These calculated values have been blurred a little, so none is exact

Q: What does approximate HSE06 hybrid DFT give for the Al–Ta complex (Al_Hf–Ta_Hf) in polar orthorhombic hafnia (space group Pca21) (remark: some electrons of Al_Hf–Ta_Hf(-8) may be the host's own; Al_Hf–Ta_Hf(-8) may not be converged; some electrons of Ta_Hf(-5) may be the host's own; Ta_Hf(-5) may not be converged)?
A: The pairing energy for Fermi energy at the conduction band edge (positive means attraction) is 0.19 eV.